A fitted model's guesses for real and hypothetical materials (not first-principles results).

In2Pd3Zn2 (space group #12); ML-r2SCAN meta-GGA; formation energy: -0.47 eV atom⁻¹